At the ML-r2SCAN level, the (11-21) facet of Cu3Zn9Zr2Hf2CaSr3 in P3m1, trigonal shows a work function Φ of 3.27 eV. According to ML-r²SCAN+rVV10, Co2Al4SrSe9S2 in C2/m, monoclinic (temperature: 300) has a Tr(κ_L)/3 of the isotopically pure material at 300 K (BTE, r2SCAN functional) of 1.57 W/m·K. According to ML-r2SCAN, amorphous Si75C15H7P3 at 2.350 g/cm³ (remark: a learned potential made the glass) has a total dielectric constant (electronic + ionic) of 16.8. According to ML-r²SCAN+U, Ni2S3Se12 in P-1, triclinic has an effective hole mass of 2.71 m0. According to ML-r2SCAN, Al8Zr5B26 in P6/mmm, hexagonal has a B_0 of 203 GPa. At the ML-r²SCAN+rVV10 level, AuCu3Ti2Cs4S8 in R-3, rhombohedral shows a shear modulus of 12.3 GPa. At the ML-r²SCAN with HSE06 band edges level, F on O's site in HoPaO4 in I41/amd (in the growth that favours it most) (remark: further charges may be stable) shows a ΔH_f (E_F = E_VBM + E_g/2) of -1.47 eV. According to ML-HSE06 with spin–orbit coupling, Zn0.6875Cd0.3125Se/Cd0.0625Mg0.9375S0.8125Se0.1875 on InP(001) (remark: this method failed a lab check) has a conduction band offset of Cd0.0625Mg0.9375S0.8125Se0.1875 with respect to Zn0.6875Cd0.3125Se of 0.83 eV. According to ML-r2SCAN, HfB2O5 in C2/c, monoclinic has a shear modulus of 54 GPa. According to ML-r²SCAN+rVV10, Zr3GeTe3 in I4132, cubic has a B_0 of 65 GPa. At the ML-r2SCAN level, the (10-10) facet of niobium phosphide (NbP) in P-6m2, hexagonal shows a work function Φ of 4.66 eV. At the ML-r²SCAN+rVV10 with HSE06 band edges level, LaRh(001) on RuAs2(010) (remark: this method failed a lab check) shows a Schottky barrier Φ_n of 0.02 eV. At the ML-PBEsol level, the (112) facet of K5C3 in P4/ncc, tetragonal shows a work function Φ of 2.16 eV. At the ML-HSE06 level, As_Te in AgBaTeF in P4/nmm, tetragonal (remark: further charges may be stable) shows a (0/-) acceptor level above the valence band of 0.62 eV. At the ML-r2SCAN level, WBa3N4 in Pmn21, orthorhombic shows an effective mass of electrons of 1.03 m0. At the ML-r²SCAN+rVV10 level, the SiC(110) (zinc blende type)–Cr(110) interface (remark: this method failed a lab check) shows a W_sep of 3.90 J/m2. At the ML-r2SCAN level, the (001) facet of Bi11TlPd6 in Cm, monoclinic shows a work function Φ of 4.00 eV. According to ML-GW (G0W0@r²SCAN), C15H15NO8 in P-1 has an estimated VBM–CBM gap of 4.62 eV. At the ML-r²SCAN+rVV10 level, a film of NaScO2(0001) on CaCd2Sb2(0001) (remark: this method failed a lab check) shows a W_sep of 0.73 J/m2. According to ML-r²SCAN+rVV10, the wurtzite-structured BeO(11−20)–Nb(110) interface (remark: this method failed a lab check) has a W_sep of 1.13 J/m2. According to ML-HSE06, Mn_Zn in ZnRb2H4 in Pnma, orthorhombic (remark: further charges may be stable) has a (+/0) donor level above the valence band of 1.47 eV. According to ML-r2SCAN, lithium niobite (LiNbO2) in P-1, triclinic has a Tr(κ_L)/3 of the isotopically pure material at 300 K (BTE, r2SCAN functional) of 13.0 W/m·K. At the ML-r²SCAN+rVV10 level, Y3AsSeSb in P63mc shows a formation energy per atom of -1.74 eV per atom. According to ML-r²SCAN+rVV10, Cd3K2Cl8 in C2/m, monoclinic has a formation energy per atom of -1.70 eV per atom.